Calculated results with some random noise added

According to approximate HSE06, the Ti_Hf-O_i complex in monoclinic HfO2 (P21/c) has a ε(+1/0) above the valence band maximum of 1.35 eV.
According to approximate HSE06, substitutional Ge on the Si sublattice next to a H atom at an interstitial site in silicon has a binding energy (positive if they attract) (Fermi level at the valence band's top) of 0.11 eV.